Formula; Space group; Theory; Result
CuRb3O2F2; Cmcm; ML-r2SCAN and r2SCAN+rVV10; high-frequency dielectric constant 2.72
AuNaS2; Cmcm; ML-hybrid DFT (HSE06); high-frequency dielectric constant 5.81
Ca4V2O9; P21/c; ML-r2SCAN+U and HSE06; high-frequency dielectric constant 3.42
CsSbP2O8; R-3; ML-DFT (r2SCAN); high-frequency dielectric constant ε∞ (r2SCAN) 2.64
MoLiKO2F4; P4/nmm; ML-hybrid DFT (HSE06); high-frequency dielectric constant 2.37
OTeSe; Pmn21; ML-DFT (r2SCAN); high-frequency dielectric constant ε∞ (r2SCAN) 9.8
K2Mn3H4P4O12; R-3m; ML-hybrid DFT (HSE06); high-frequency dielectric constant 2.67
Al2HgTe3Se; P1; ML-hybrid DFT (HSE06); high-frequency dielectric constant 7.49